{"compound": "BiCd₂O₆Sb", "space_group": "P2₁, no. 4", "method": "ML-r2SCAN meta-GGA", "effective hole mass [m_e]": 2.65}
{"compound": "film of TiAl (101) on Mo-terminated Mo₂B (001)", "method": "ML-r2SCAN+rVV10", "remark": "this method failed a lab check", "W_sep [J/m²]": 4.54}
{"compound": "C₄TiZr₄", "space_group": "I4/m, no. 87", "method": "ML-r2SCAN, quasi-harmonic to first order", "mean linear thermal expansion coefficient at room temperature from r2SCAN [ppm/K]": 5.7}
{"compound": "a-SiO₂/(Ag,Ba)Ox/a-HfO₂ (Ag:Ba = 50:50 in the interlayer)", "method": "ML-r2SCAN meta-GGA", "remark": "a learned potential made the glass; this method failed a lab check; the HfO2 is largely crystalline", "change in threshold voltage [V]": -1.222}
{"compound": "Ra2Ge3O8", "space_group": "P21", "method": "ML-r2SCAN meta-GGA", "remark": "without LO-TO splitting", "highest-frequency Γ mode without LO–TO splitting [1/cm]": 878}
{"compound": "CsVP2S7", "space_group": "C2", "system": "(001) surface, from the bulk band edges", "method": "ML-HSE06 hybrid DFT", "ionization potential (IP) [eV]": 5.45}
{"compound": "C₁₆H₁₉NO₃", "space_group": "P1̄, no. 2", "system": "V_H defect", "method": "ML-HSE06 hybrid DFT", "remark": "further charges may be stable", "(0/-1) charge transition level above the VBM [eV]": 2.70}
{"compound": "GeIn₂Li₂S₆(010) surface", "space_group": "Cc, no. 9", "system": "from the bulk band edges", "method": "ML-HSE06 hybrid DFT", "ionization potential (IP) [eV]": 7.18}
{"compound": "KSb₀.₅Ta₀.₅O₃–Ag₀.₅K₀.₅NbO₃ heterointerface on a (001) PbHfO₃ substrate", "method": "an ML model of a dielectric-dependent hybrid + spin-orbit coupling", "remark": "this method failed a lab check", "VBO (KTa₀.₅Sb₀.₅O₃ − K₀.₅Ag₀.₅NbO₃) [eV]": -0.64}
{"compound": "Cmcm YSi(001) on Fm-3m Ba2MgWO6(100)", "method": "ML-r2SCAN+rVV10 with HSE06 band edges", "remark": "this method failed a lab check", "Schottky barrier height for electrons [eV]": 0.42}
{"compound": "SrBi₂O₄ (100) [C2/m]/YOF (0001) [R3̄m] interface", "method": "ML-r2SCAN+rVV10 with HSE06 band edges", "VBO (SrBi₂O₄ − YOF) [eV]": 1.58}
{"compound": "Mg31HgSe31", "space_group": "P4mm", "system": "(101) surface, from the bulk band edges", "method": "ML-r2SCAN+rVV10", "ionization potential (IP) [eV]": 5.30}
{"compound": "film of Sn (100) on VN (001)", "method": "ML-r2SCAN+rVV10", "remark": "this method failed a lab check", "W_sep [J/m²]": 0.95}
{"compound": "Ag₂Nb₉V", "space_group": "Pmm2, no. 25", "method": "ML-r2SCAN meta-GGA", "bulk resistivity at room temperature [uOhm cm]": 92}
{"compound": "PbF₂ (111) [Fm3̄m] covered by SrSn₂As₂ (0001) [R3̄m]", "method": "ML-r2SCAN+rVV10 with HSE06 band edges", "remark": "this method failed a lab check", "Schottky barrier height for electrons [eV]": 1.55}
{"compound": "In (101)/phosphorene monolayer contact", "method": "ML-r2SCAN+rVV10 with HSE06 band edges", "remark": "this method failed a lab check", "Schottky barrier height for electrons [eV]": 0.33}
{"compound": "CaLaO₆RhSi", "space_group": "Pc, no. 7", "method": "ML-r2SCAN+U and HSE06", "electronic dielectric constant": 4.93}
{"compound": "Al₈Ca₃HfSe₁₇", "space_group": "P3̄m1, no. 164", "method": "ML-r2SCAN and r2SCAN+rVV10", "electronic dielectric constant": 5.17}
{"compound": "Al₃₂P₃₁", "space_group": "P4̄2m, no. 111", "method": "ML-HSE06 hybrid DFT", "estimated electronic band gap [eV]": 0.00}
{"compound": "In₀.₃₁₂₅Al₀.₅₆₂₅Ga₀.₁₂₅P–Cd₀.₄₃₇₅Mg₀.₅₆₂₅S₀.₈₁₂₅Se₀.₁₈₇₅ heterointerface on a (110) GaAs substrate", "method": "ML-HSE06 + spin-orbit coupling", "remark": "this method failed a lab check", "CBO (Cd₀.₄₃₇₅Mg₀.₅₆₂₅S₀.₈₁₂₅Se₀.₁₈₇₅ − In₀.₃₁₂₅Al₀.₅₆₂₅Ga₀.₁₂₅P) [eV]": -0.27}
{"compound": "Ga₀.₆₈₇₅In₀.₃₁₂₅N–GaSb heterointerface on a (101̄0) In₀.₃₇₅Al₀.₆₂₅N substrate", "method": "ML-HSE06 + spin-orbit coupling", "remark": "this method failed a lab check", "CBO (GaSb − In₀.₃₁₂₅Ga₀.₆₈₇₅N) [eV]": 0.56}
{"compound": "VRh₃ in contact with GaN (101̄0)", "method": "ML-r2SCAN meta-GGA", "energy per unit interface area [J/m²]": 1.90}
{"compound": "O₇S₇Si₄SrTa₂", "space_group": "P2₁, no. 4", "method": "ML-r2SCAN meta-GGA", "B0 [GPa]": 39.0}
{"compound": "PdBi₂/GaS monolayer contact", "method": "ML-r2SCAN+rVV10", "unrelaxed work of separation W_sep [J/m²]": 0.25}
{"compound": "GaMoO₆Sc", "space_group": "P4₂nm, no. 102", "system": "N_O defect", "method": "ML-r2SCAN with HSE06 band edges", "remark": "further charges may be stable", "(+1/0) charge transition level above the VBM [eV]": 0.80}
{"compound": "NZr", "space_group": "Fm3̄m, no. 225", "method": "ML-r2SCAN, quasi-harmonic to first order", "mean linear thermal expansion coefficient at room temperature from r2SCAN [ppm/K]": 6.7}
{"compound": "Ga₃₂Sb₃₄Se₃₄ glass", "method": "ML-r2SCAN meta-GGA", "remark": "a learned potential made the glass", "static relative permittivity": 21.5}
{"compound": "F₃FrRb₂", "space_group": "Immm, no. 71", "system": "V_F defect", "method": "ML-r2SCAN with HSE06 band edges", "remark": "further charges may be stable", "(0/-1) charge transition level above the VBM [eV]": 6.81}
{"compound": "Ga₆Ge₁₀Se₇₂S₁₂ glass", "method": "ML-r2SCAN+D3", "remark": "a learned potential made the glass", "ΔE_form [eV atom⁻¹]": -0.09}
{"compound": "AuAl₂ (111)/BiOI monolayer contact", "method": "ML-r2SCAN+rVV10", "unrelaxed work of separation W_sep [J/m²]": 0.34}
{"compound": "PaS₆Sr₂Tl₃", "space_group": "C2/m, no. 12", "method": "ML-r2SCAN+rVV10", "effective hole mass [m_e]": 0.74}
{"compound": "Zn4IrPt3Rh24", "space_group": "Imm2", "method": "ML-r2SCAN meta-GGA", "plasma frequency ωp [eV]": 3.97}